According to ML-r2SCAN, a (100)-oriented surface of Ho₃As (C2/c) has an E_vac − E_F of 3.1 eV.

At the ML-HSE06 level, CaRu₂C₂ (C2/m) shows an estimated band-gap energy of 0.0 eV.